Estimated by a model fitted to DFT

monoclinic HfO2 (P21/c), substitutional silicon on the hafnium sublattice paired with an extra, interstitial nickel atom / surrogate HSE06 / binding energy (Fermi level at mid-gap): 1.27 eV
Si-I, H_i-Na_i complex / ML-HSE06 / binding energy (positive if they attract) (Fermi level at the conduction band's bottom): 1 eV